Estimates, from a fitted model

# ML-estimated work function [electron volts]; ML-estimated Debye θ [K]
Cu<sub>5</sub>C<sub>2</sub> | 4.4 364
SiPd<sub>4</sub> | 4.8 276
NiCoS<sub>2</sub> | 5.3 373
Nb<sub>3</sub>C | 3.6 405
Cu<sub>0.635</sub>Lu<sub>0.6</sub>Ge<sub>0.351</sub>Si<sub>0.039</sub>S<sub>2</sub> | 5.2 284
Ce0.02Sm0.98 | 2.8 164
SnPdO<sub>2</sub> | 5.1 348
Cs3BiBr6 (space group P42/m) | 4.1 108
Si<sub>2</sub>Au | 5.0 321
In<sub>0.05</sub>Cr<sub>0.95</sub>GaSe<sub>3</sub> | 5.1 229
Tb<sub>6</sub>Yb<sub>3</sub>Re<sub>2</sub>B<sub>14</sub>C<sub>3</sub> | 3.0 442
NiPdO<sub>2</sub> | 5.3 398
CeMn2P2 | 3.6 358
Ti0.6Mn0.4C0.96 | 4.1 822
SBrCN | 5.1 167
Ge<sub>6</sub>Mo<sub>3</sub>O<sub>6</sub>F<sub>11</sub> | 5.2 232
GeS<sub>2</sub>Pb | 4.7 192
Rb<sub>2</sub>Ce | 2.0 75.5
NiBi<sub>2</sub>O<sub>4</sub> | 5.2 252
La0.71Sr0.29B6 | 2.5 785
Ag<sub>3</sub>NiO<sub>3</sub> (space group P2<sub>1</sub>2<sub>1</sub>2<sub>1</sub>) | 5.3 221
PrW<sub>6</sub>Se<sub>8</sub> | 4.8 221
Ru<sub>0.9</sub>Os<sub>0.1</sub>O<sub>2</sub> | 5.9 552
CdTe<sub>9</sub> | 5.0 149
ZrS<sub>0.7</sub>Se<sub>1.3</sub> | 5.3 233
Al<sub>3</sub>Se<sub>4</sub> (space group C2/m) | 5.0 254
Er0.6La0.4Zn | 3.4 226
La0.81Sr0.19B6 (space group Pm-3m) | 2.5 753
MgCoCuCl<sub>6</sub> | 5.9 209
TiBa | 2.5 148
Li<sub>6</sub>Ca<sub>3</sub>Mn<sub>2</sub>Si<sub>5</sub> | 2.7 430
Na<sub>3</sub>YCl<sub>3</sub>Br<sub>3</sub> | 4.4 195